Machine-learning estimates, not calculations

We ran ML-HSE06 on a nearest-neighbor F$_{O}$–Li$_{i}$ pair in orthorhombic HfO$_2$ [Pca2$_1$, orthorhombic] (remark: shallow levels aren't counted) and found that its transition level above valence band (-3/-4) is 5.99 eV.

We ran surrogate HSE06 on a nearest-neighbor Cr$_{Si}$–P$_{C}$ pair in 4H-SiC (remark: shallow levels aren't counted) and found that its transition level above valence band (+1/0) is 1.79 eV.

When Zr on Al's site next to interstitial Ni in α-Al2O3 [R-3c] is calculated with ML-estimated HSE06, the binding energy (positive if they attract) (Zr_Al(-1) + Ni_i(0) → Zr_Al–Ni_i(-1)) is 1.32 eV.